At the ML-r2SCAN+rVV10 with HSE06 band edges level, the Au(001)–BaF2(111) interface shows an electron barrier of 4.4 eV.
According to an ML model of a dielectric-dependent hybrid + SOC, the β-Ga2O3/β-(AlxGa1−x)2O3 (x = 0.75) heterojunction grown on β-Ga2O3(001) (remark: this method failed a lab check) has an electron barrier from the first layer into the second of 1.3 eV.
According to an ML model of an optimally tuned hybrid with spin-orbit coupling, AgZn2AlS4 [I-42m, tetragonal] has a predicted band gap of 3.7 eV.
According to ML-r2SCAN+rVV10, CuSe6F2 [P-1, triclinic] (remark: without LO-TO splitting) has a highest zone-center phonon of 452 cm-1.
At the ML-r2SCAN+rVV10 level, a-La0.71Zn0.22Y0.07Ox (remark: a learned potential made the glass) shows a density of 6.1 g/cm³.
At the ML-r2SCAN meta-GGA level, the (10-12) surface plane of HfAlCu [P6_3/mmc, hexagonal] shows a surface energy of 1.8 J/m2.
At the ML-r2SCAN+rVV10 with HSE06 band edges level, 4H SiC(10-10) on R-3m CuGaO2(11-20) shows a valence offset (film less substrate) of -0.1 eV.
According to ML-r2SCAN+rVV10, Tl5NpS4 [C2/m, monoclinic] has a predicted band gap of 0.1 eV.
At the ML-HSE06 hybrid DFT level, Lu2ZnO4 [Pnma, orthorhombic] shows a predicted band gap of 4.5 eV.
According to ML-r2SCAN+rVV10, a-Zn0.7Hf0.24Ge0.06Ox (remark: a learned potential made the glass) has a density of 6.7 g/cm³.
At the ML-r2SCAN meta-GGA level, SrMgAl2CuO6 [P2_1/c, monoclinic] shows an electron effective mass of 20 m_e.
According to ML-r2SCAN meta-GGA, the (101) surface of YSbS3 [Pnma] has a surface energy of 0.3 J/m2.
According to ML-HSE06 hybrid DFT, Mg2SbS [R-3m, rhombohedral] has a predicted band gap of 0.0 eV.
According to ML-r2SCAN with HSE06 band edges, N on O's site in TlSc15Ta16O64 [C2] (remark: further charges may be stable) has a transition level above valence band (0/-1) of 1.9 eV.
At the ML-r2SCAN meta-GGA level, the (0001) surface of SrLi8Zn3I4Cl12 [P312] shows a surface energy of 0.1 J/m2.
At the ML-r2SCAN with HSE06 band edges level, BeCu on β-Ga2O3(100) (remark: this method failed a lab check) shows an electron barrier of 0.0 eV.
According to ML-r2SCAN+rVV10 with HSE06 band edges, the TiN(001)–CaMoO4(001) interface has an electron barrier of 0.3 eV.
At the ML-r2SCAN meta-GGA level, Ba3Zr9Bi8PtC8 [Fddd, orthorhombic] shows a shear modulus of 32 GPa.
At the ML-r2SCAN with HSE06 band edges level, CaAl2 on 3C-SiC(100) (remark: this method failed a lab check) shows an electron barrier of 0.4 eV.
At the ML model of a learned potential level, a-Si0.39Al0.26La0.23Y0.12Ox shows a density of 3.9 g/cm³.
According to ML-r2SCAN meta-GGA, LaF3 [Pnma] (at 300 K) has an isotopically pure lattice thermal conductivity of 2.9 W/(m K).
According to ML-r2SCAN meta-GGA, the (210) surface plane of Ta4V2GaC3 [P4, tetragonal] has a surface energy of 2.6 J/m2.
According to ML-r2SCAN with HSE06 band edges, C at the P position in Be2GeSiP4 [I-4, tetragonal] (remark: further charges may be stable) has a transition level above valence band (0/-1) of 0.1 eV.
At the ML-r2SCAN+rVV10 with HSE06 band edges level, single-layer MoSi2N4 contacted by Nb(110) (remark: this method failed a lab check) shows an electron barrier of 0.1 eV.
According to ML-HSE06 hybrid DFT, the (001) surface of GaScO3 [P4/mmm] (from the bulk band edges) has an ionization potential of 7.5 eV.
At the ML-r2SCAN meta-GGA level, a-AlBiOx (Al:Bi = 63:37) (remark: a learned potential made the glass) shows a static dielectric constant of 15.
At the ML-r2SCAN meta-GGA level, a-Y0.87Nb0.13Ox (remark: a learned potential made the glass) shows a static dielectric constant of 20.
At the ML-HSE06 hybrid DFT level, Li3Rb(NO3)4 [P1, triclinic] shows a predicted band gap of 5.3 eV.
At the ML-r2SCAN+U level, SrCa3Mn8O16 [P1, triclinic] shows a predicted band gap of 1.1 eV.
According to ML-r2SCAN+rVV10, AlGaN2(110) [wurtzite (10-10)] covered by Ti8C5(01-12), fit 3 (remark: this method failed a lab check) has a work of separation of 2.9 J/m².
At the ML-HSE06 hybrid DFT level, ZnPtCl6 [C2, monoclinic] shows a predicted band gap of 3.2 eV.
At the ML-r2SCAN meta-GGA level, a dilute Ti solute in Pt shows a heat of solution from its element of -4.1 eV.